At the ML-r2SCAN level, rhombohedral Al2SmNdO6 (R32) shows an electronic permittivity of 4.18.

According to ML-r2SCANh, SrSc2TiS6 (C2/m) has an electronic permittivity of 6.32.

According to ML-r2SCAN+U and HSE06, orthorhombic NiY2SrO5 (Immm) has an electronic permittivity of 3.97.

At the ML-r2SCAN level, monoclinic AlCdCaRbS4 (Pc) shows an electronic permittivity of 4.00.

At the ML-r2SCAN and HSE06 level, orthorhombic Ni3Sr2O5 (Cmmm) shows an electronic permittivity of 4.65.

At the ML-r2SCAN level, monoclinic Sr2P3Cl (C2/c) shows an electronic permittivity of 6.10.

At the ML-r2SCAN and r2SCAN+rVV10 level, triclinic GaBa2CsS4 (P-1) shows an electronic permittivity of 4.25.

According to ML-r2SCAN, tetragonal ZnNa2GeSe4 (I-4) has an electronic permittivity by r2SCAN of 5.13.

According to ML-r2SCAN and r2SCAN+rVV10, SrEr2Te4 (P2/m) has an electronic permittivity of 7.00.

According to ML-r2SCAN and r2SCAN+rVV10, monoclinic Zr7NdCs2Cl19 (C2/c) has an electronic permittivity of 4.59.

At the ML-r2SCANh level, tetragonal Pb3Ru3Mo8Nb7Ti3O55 (P41) shows an electronic permittivity of 5.92.

At the ML-HSE06 level, orthorhombic CdDy2S4 (Pnma) shows an electronic permittivity of 5.29.